La$_{2}$Ge$_{4}$MnAl$_{3}$ (P$\bar{4}$m2, no. 115) by ML-DFT (r2SCAN) -> intraband plasma frequency 3.4 eV
ZrNi$_{2}$Ge$_{2}$ (103) (I4/mmm, no. 139) by ML-DFT (r2SCAN) -> meta-GGA (r2SCAN) adsorption energy for *H 0.0 eV
CrRb$_{2}$GaO$_{6}$ (Pnma, no. 62) by ML-r2SCAN+U -> incompressibility 27 GPa
MoAl$_{5}$ on top of BAs(001) by ML-DFT (r2SCAN) -> areal energy density of the interface 1.2 J/m²
B dissolved in Pd at 650 K by ML-DFT (r2SCAN) -> GB segregation free energy -0.3 eV
Ti$_{3}$Sn/a-Al$_{2}$O$_{3}$ gate stack by ML-DFT (r2SCAN) (remark: a learned potential made the glass) -> work per unit area to separate the interface without relaxation 1.6 J/m²
ScMnAu$_{4}$ (Cmcm, no. 63) by ML-DFT (r2SCAN) -> ΔH$_{f}$ -0.5 eV/atom
MgCd$_{2}$ZnSe$_{4}$ (I$\bar{4}$, no. 82), chlorine-for-selenium substitution, under the most favorable growth conditions for the defect by ML-r2SCAN+rVV10 with HSE06 band edges (remark: further charges may be stable) -> defect formation enthalpy with the Fermi energy at midgap 0.2 eV